The numbers that follow are not calculations or measurements: all are machine-learned estimates of what the specified method would give. Some random noise has been added.

Going by ML-predicted r2SCAN, the dopant segregation energy (best interface site relative to the semiconductor interior, negative if the interface is preferred) for the Ti3Rh5/Si(110) interface with one B atom in place of a host Si atom (remark: an idealized interface) should be -0.90 eV.
Our ML-predicted r2SCAN estimate of the energy of segregation (dopant at the optimal interface site minus dopant in the semiconductor) for the NiGe/SiGe(110) heterointerface hosting a single Be atom replacing Si (remark: an idealized interface) is -0.63 eV.
Here the bulk-to-interface segregation energy for a substitutional B atom at an interface site in the LaSi2 (ThSi2 type)/SiGe(100) stack (remark: an idealized interface) is given by ML-predicted r2SCAN as about -0.6 eV.
The ML-predicted r2SCAN prediction for the interface segregation energy of the B-on-Si substitution in the interfacial region of amorphous Al0.6Ti0.4O1.7/Si(100) (remark: an idealized interface; a learned potential made the glass) is -0.67 eV.
The ML-predicted r2SCAN interfacial segregation energy (energy at the preferred interface site, taking the semiconductor interior as zero) for the Li interstitial where NiGe meets SiGe(100) (remark: an idealized interface) is -1.0 eV.
Within the ML-predicted r2SCAN approximation, the energy of segregation (dopant at the optimal interface site minus dopant in the semiconductor) for a single C interstitial in the interfacial region of NiGe/Ge(111) (remark: an idealized interface) takes the value about -1.9 eV.
Density functional theory with ML-predicted r2SCAN puts the best-site segregation energy (interface minus semiconductor interior) for an extra Sc atom between lattice sites at an interface site in the Ag/Si(110) stack (remark: an idealized interface) at about -2.30 eV.
ML-predicted r2SCAN puts the dopant segregation energy for one O atom in an interstitial position in the interfacial region of Pt/Si(111) (remark: an idealized interface) at -0.9 eV.
The ML-predicted r2SCAN bulk-to-interface segregation energy for a single Bi atom replacing Ge at the interface of Pt2Ge on Ge(111) (remark: an idealized interface) is -1.19 eV.
Result for the Pd interstitial placed at the Zr5Si3-on-Si(111) interface (remark: an idealized interface), ML-predicted r2SCAN level, bulk-to-interface segregation energy: about -1.6 eV.
What does ML-predicted r2SCAN give for the segregation energy (dopant energy at the best interface site minus that inside the semiconductor) of the PdGa (relaxed from COD 8103055)/Si(100) interface with a substitutional Te atom (remark: an idealized interface)? -1.5 eV.
For the segregation energy (minimum dopant energy over interface sites minus its energy within the semiconductor) of the B_i defect at the interface of ScGe on Si(100) (remark: an idealized interface), ML-predicted r2SCAN yields -3.7 eV.
If you need the segregation energy (best interface site versus semiconductor bulk, negative values favour pile-up) for In on the Si sublattice sitting between the TaV2 film and the Si(110) surface (remark: an idealized interface), ML-predicted r2SCAN gives -1.4 eV.
